Approximate values from a learned model:

When the nickel disilicide (111)/monolayer titanium trisulfide contact is calculated with ML-r²SCAN+rVV10 with HSE06 band edges (remark: this method failed a lab check), the electron barrier height is 0.21 eV. When lead(111) on Sr-terminated strontium zirconate (101) is calculated with ML-r²SCAN+rVV10 with HSE06 band edges, the electron barrier height is 2.16 eV. When a-Ta₂₁.₃Mg₉.₃Al₂.₇O₆₆.₇ is calculated with ML-r²SCAN+rVV10 (remark: a learned potential made the glass), the formation energy relative to the pure elements is -3.05 eV/atom. When titanium(0001) on layered boron nitride-structured boron nitride (0001) is calculated with ML-r²SCAN+rVV10 with HSE06 band edges, the electron barrier height is 2.60 eV.